Estimated by a model fitted to DFT

{"compound": "polar orthorhombic hafnium(IV) oxide", "space_group": "Pca2₁", "system": "substitutional phosphorus impurity at the oxygen site adjacent to a substitutional magnesium impurity at the hafnium site (P(O)–Mg(Hf))", "method": "ML-estimated HSE06", "remark": "shallow levels aren't counted", "transition level ε(+1/-1) measured from the VBM [eV]": 3.08}
{"compound": "monoclinic gallium sesquioxide", "system": "substitutional nitrogen impurity at the oxygen site adjacent to a substitutional aluminum impurity at the gallium site (N(O)–Al(Ga))", "method": "ML-estimated HSE06", "remark": "shallow levels aren't counted", "transition level ε(+5/+4) measured from the VBM [eV]": 0.26}
{"compound": "h-BN", "space_group": "P63/mmc", "system": "Ba on B's site next to Ti on B's site", "method": "ML-HSE06", "remark": "shallow levels aren't counted", "transition level ε(+1/0) measured from the VBM [eV]": 1.71}
{"compound": "diamond cubic Si", "space_group": "Fd-3m", "system": "Al on Si's site next to a vacancy of Si", "method": "surrogate HSE06", "remark": "shallow levels aren't counted", "transition level ε(-1/-2) measured from the VBM [eV]": 1.08}
{"compound": "corundum (aluminum(III) oxide)", "system": "substitutional strontium impurity at the aluminum site adjacent to a substitutional tin impurity at the aluminum site (Sr(Al)–Sn(Al))", "method": "ML-estimated HSE06", "remark": "shallow levels aren't counted", "transition level ε(0/-2) measured from the VBM [eV]": 6.18}
{"compound": "rhombohedral lanthanum aluminium oxide", "system": "substitutional zinc impurity at the aluminum site adjacent to a substitutional calcium impurity at the aluminum site (Zn(Al)–Ca(Al))", "method": "estimated HSE06", "remark": "shallow levels aren't counted", "transition level ε(-1/-2) measured from the VBM [eV]": 0.95}
{"compound": "alpha-quartz silicon(IV) oxide", "space_group": "P3₂21", "system": "chromium interstitial adjacent to a substitutional carbon impurity at the oxygen site (Crᵢ–C(O))", "method": "ML-estimated HSE06", "remark": "shallow levels aren't counted", "transition level ε(+2/+1) measured from the VBM [eV]": 1.62}
{"compound": "tetragonal germanium(IV) oxide", "system": "manganese interstitial adjacent to a substitutional magnesium impurity at the germanium site (Mnᵢ–Mg(Ge))", "method": "ML-HSE06", "remark": "shallow levels aren't counted", "transition level ε(+2/+1) measured from the VBM [eV]": 1.16}
{"compound": "A-lanthanum sesquioxide", "system": "hydrogen interstitial adjacent to a substitutional silicon impurity at the lanthanum site (Hᵢ–Si(La))", "method": "surrogate HSE06", "remark": "shallow levels aren't counted", "transition level ε(+2/0) measured from the VBM [eV]": 3.14}
{"compound": "rutile tin(IV) oxide", "space_group": "P4₂/mnm", "system": "fluorine interstitial adjacent to a substitutional beryllium impurity at the tin site (Fᵢ–Be(Sn))", "method": "estimated HSE06", "remark": "shallow levels aren't counted", "transition level ε(+1/0) measured from the VBM [eV]": 0.57}
{"compound": "gallium mononitride", "system": "substitutional molybdenum impurity at the gallium site adjacent to a substitutional indium impurity at the gallium site (Mo(Ga)–In(Ga))", "method": "surrogate HSE06", "remark": "shallow levels aren't counted", "transition level ε(+1/0) measured from the VBM [eV]": 2.52}
{"compound": "aluminium nitride", "system": "sodium interstitial adjacent to a nitrogen-site vacancy (Naᵢ–V(N))", "method": "ML-HSE06", "remark": "shallow levels aren't counted", "transition level ε(+1/0) measured from the VBM [eV]": 3.63}